Predictions of a model fitted to DFT for real and hypothetical materials:

We ran ML-r2SCAN+U on FeF2 (C2/m, no. 12) (at 300 K) and found that its 100 × τ_4ph⁻¹/τ_total⁻¹ for heat-carrying modes is 11.6.
When Cu2HgGeSeS3 (Cm, no. 8) (at 300 K) is calculated with ML-DFT (r2SCAN), the 100 × τ_4ph⁻¹/τ_total⁻¹ for heat-carrying modes is 24.7.
We ran ML-r2SCAN+rVV10 on SrTbAgTe3 (Cmcm, no. 63) (at 300 K) and found that its 100 × τ_4ph⁻¹/τ_total⁻¹ for heat-carrying modes is 13.9.
When CrOCl (Pmmn) (at 300 K) is calculated with ML-r2SCAN+U+rVV10, the 100 × τ_4ph⁻¹/τ_total⁻¹ for heat-carrying modes is 9.3.